# Estimates from a network trained on simulations (not calculations)

compound	theory	remark	result
β-In0.5Ga1.5O3/β-AlGaO3 on β-In0.5Ga1.5O3(−201)	an ML model of a dielectric-dependent hybrid with spin–orbit coupling	this method failed a lab check	valence-band offset (β-In0.5Ga1.5O3 minus β-AlGaO3) 0.3 eV
CaHf0.25Ti0.75O3/PbTiO3 interface on SrSn0.25Ti0.75O3(001)	an ML model of a dielectric-dependent hybrid with spin–orbit coupling	this method failed a lab check	valence-band offset (CaHf0.25Ti0.75O3 minus PbTiO3) -1.3 eV
BaZr0.75Hf0.25O3/BiAlS3 interface on NaTaO3(001)	an ML model of a dielectric-dependent hybrid with spin–orbit coupling	this method failed a lab check	valence-band offset (BaZr0.75Hf0.25O3 minus BiAlS3) -0.6 eV
β-AlGaO3/β-Ga2O3 on β-AlIn0.25Ga0.75O3(001)	an ML model of a dielectric-dependent hybrid with spin–orbit coupling	this method failed a lab check	valence-band offset (β-AlGaO3 minus β-Ga2O3) -0.1 eV
Sr0.5Pb0.5HfO3/Ba0.5Sr0.5ZrO3 interface on PrScO3(001)	an ML model of a dielectric-dependent hybrid with spin–orbit coupling	this method failed a lab check	valence-band offset (Sr0.5Pb0.5HfO3 minus Ba0.5Sr0.5ZrO3) 1.3 eV
β-(In0.125Ga0.875)2O3/β-Al0.25In0.25Ga1.5O3 interface on β-In0.25Ga1.75O3(001)	an ML model of a dielectric-dependent hybrid with spin–orbit coupling	this method failed a lab check	valence-band offset (β-In0.25Ga1.75O3 minus β-Al0.25In0.25Ga1.5O3) 0.0 eV
β-Al1.25In0.25Ga0.5O3/β-Al1.5In0.25Ga0.25O3 interface on β-Al1.25In0.5Ga0.25O3(010)	an ML model of a dielectric-dependent hybrid with spin–orbit coupling	this method failed a lab check	valence-band offset (β-Al1.25In0.25Ga0.5O3 minus β-Al1.5In0.25Ga0.25O3) 0.1 eV
YLuO3/NaNbO3 on Sr0.5Pb0.5Zr0.25Ti0.75O3(001)	an ML model of a dielectric-dependent hybrid with spin–orbit coupling	this method failed a lab check	valence-band offset (YLuO3 minus NaNbO3) 0.3 eV
Na0.5Ag0.5TaO3/SrSnO3 interface on SrZr0.25Sn0.75O3(001)	an ML model of a dielectric-dependent hybrid with spin–orbit coupling	this method failed a lab check	valence-band offset (Na0.5Ag0.5TaO3 minus SrSnO3) 1.0 eV
β-Al0.25In0.25Ga1.5O3/β-(In0.125Ga0.875)2O3 interface on β-Al0.75In0.25GaO3(001)	an ML model of a dielectric-dependent hybrid with spin–orbit coupling	this method failed a lab check	valence-band offset (β-Al0.25In0.25Ga1.5O3 minus β-In0.25Ga1.75O3) 0.0 eV
AgNbO3/KTaO3 interface on BaSnO3(001)	an ML model of a dielectric-dependent hybrid with spin–orbit coupling	this method failed a lab check	valence-band offset (AgNbO3 minus KTaO3) 0.6 eV
LaScO3/Sr0.5Pb0.5SnO3 on PbZr0.25Ti0.75O3(001)	an ML model of a dielectric-dependent hybrid with spin–orbit coupling	this method failed a lab check	valence-band offset (LaScO3 minus Sr0.5Pb0.5SnO3) -0.4 eV
Sr0.5Pb0.5HfO3/PbZr0.75Hf0.25O3 interface on PbHfO3(001)	an ML model of a dielectric-dependent hybrid with spin–orbit coupling	this method failed a lab check	valence-band offset (Sr0.5Pb0.5HfO3 minus PbZr0.75Hf0.25O3) 0.0 eV
La0.5Bi0.5Al0.25Sc0.75O3/NaSbO3 on BiAlO3(001)	an ML model of a dielectric-dependent hybrid with spin–orbit coupling	this method failed a lab check	valence-band offset (La0.5Bi0.5Al0.25Sc0.75O3 minus NaSbO3) 1.9 eV
K0.5Na0.5TaO3/PbZr0.25Ti0.75O3 on Ca0.5Pb0.5ZrO3(001)	an ML model of a dielectric-dependent hybrid with spin–orbit coupling	this method failed a lab check	valence-band offset (K0.5Na0.5TaO3 minus PbZr0.25Ti0.75O3) -0.9 eV
BaSn0.5Ti0.5O3/NaSbO3 interface on PbZr0.25Sn0.75O3(001)	an ML model of a dielectric-dependent hybrid with spin–orbit coupling	this method failed a lab check	valence-band offset (BaSn0.5Ti0.5O3 minus NaSbO3) 0.3 eV
β-(Al0.75Ga0.25)2O3/β-Ga2O3 interface on β-Ga2O3(−201)	an ML model of a dielectric-dependent hybrid with spin–orbit coupling	this method failed a lab check	valence-band offset (β-Al1.5Ga0.5O3 minus β-Ga2O3) -0.3 eV
Ba0.5Ca0.5SnO3/BiIn0.5Y0.5O3 interface on BaTiO3(001)	an ML model of a dielectric-dependent hybrid with spin–orbit coupling	this method failed a lab check	valence-band offset (Ba0.5Ca0.5SnO3 minus BiIn0.5Y0.5O3) -1.8 eV
KTaO3/NaSbO3 interface on NdGaO3(001)	an ML model of a dielectric-dependent hybrid with spin–orbit coupling	this method failed a lab check	valence-band offset (KTaO3 minus NaSbO3) 0.6 eV
BaZrO3/LaGa0.5In0.5O3 interface on SrTiO3(001)	an ML model of a dielectric-dependent hybrid with spin–orbit coupling	this method failed a lab check	valence-band offset (BaZrO3 minus LaGa0.5In0.5O3) -0.3 eV
β-Al0.5In0.25Ga1.25O3/β-AlIn0.25Ga0.75O3 interface on β-Ga2O3(010)	an ML model of a dielectric-dependent hybrid with spin–orbit coupling	this method failed a lab check	valence-band offset (β-Al0.5In0.25Ga1.25O3 minus β-AlIn0.25Ga0.75O3) 0.2 eV
Ca0.5Pb0.5Zr0.5Hf0.5O3/KTaO3 interface on KTaO3(001)	an ML model of a dielectric-dependent hybrid with spin–orbit coupling	this method failed a lab check	valence-band offset (Ca0.5Pb0.5Zr0.5Hf0.5O3 minus KTaO3) 1.1 eV
PbSnO3/LaScO3 interface on PbZr0.75Ti0.25O3(001)	an ML model of a dielectric-dependent hybrid with spin–orbit coupling	this method failed a lab check	valence-band offset (PbSnO3 minus LaScO3) 0.5 eV
KNbO3/LaLuO3 on AgTaO3(001)	an ML model of a dielectric-dependent hybrid with spin–orbit coupling	this method failed a lab check	valence-band offset (KNbO3 minus LaLuO3) -0.5 eV
β-(Al0.75Ga0.25)2O3/β-AlIn0.25Ga0.75O3 interface on β-Al0.25In0.25Ga1.5O3(−201)	an ML model of a dielectric-dependent hybrid with spin–orbit coupling	this method failed a lab check	valence-band offset (β-Al1.5Ga0.5O3 minus β-AlIn0.25Ga0.75O3) -0.3 eV
NaTa0.25Nb0.75O3/SrZr0.25Sn0.75O3 interface on KTaO3(001)	an ML model of a dielectric-dependent hybrid with spin–orbit coupling	this method failed a lab check	valence-band offset (NaTa0.25Nb0.75O3 minus SrZr0.25Sn0.75O3) 0.7 eV
β-(Al0.75In0.25)2O3/β-Al0.5In0.5GaO3 interface on β-Ga2O3(−201)	an ML model of a dielectric-dependent hybrid with spin–orbit coupling	this method failed a lab check	valence-band offset (β-Al1.5In0.5O3 minus β-Al0.5In0.5GaO3) -0.5 eV
LaGa0.75Sc0.25O3/K0.5Na0.5SbO3 on LSAT(001)	an ML model of a dielectric-dependent hybrid with spin–orbit coupling	this method failed a lab check	valence-band offset (LaGa0.75Sc0.25O3 minus K0.5Na0.5SbO3) 0.7 eV
LaGaO3/BiScO3 interface on BaSnO3(001)	an ML model of a dielectric-dependent hybrid with spin–orbit coupling	this method failed a lab check	valence-band offset (LaGaO3 minus BiScO3) -0.6 eV
KTa0.5Nb0.5O3/La0.5Bi0.5In0.5Y0.5O3 on CaZrO3(001)	an ML model of a dielectric-dependent hybrid with spin–orbit coupling	this method failed a lab check	valence-band offset (KTa0.5Nb0.5O3 minus La0.5Bi0.5In0.5Y0.5O3) -0.8 eV
K0.5Na0.5NbO3/PbTiO3 interface on K0.5Na0.5TaO3(001)	an ML model of a dielectric-dependent hybrid with spin–orbit coupling	this method failed a lab check	valence-band offset (K0.5Na0.5NbO3 minus PbTiO3) -1.1 eV
YScO3/CaZrO3 interface on PbSn0.75Ti0.25O3(001)	an ML model of a dielectric-dependent hybrid with spin–orbit coupling	this method failed a lab check	valence-band offset (YScO3 minus CaZrO3) 0.6 eV